Values estimated by a neural network for possibly hypothetical materials (not simulated directly).

When the (010) surface of Cs2GaAsSe5 (space group Cmc21) (from the bulk band edges) is calculated with ML-r²SCAN+rVV10, the ionization energy is 4.24 eV.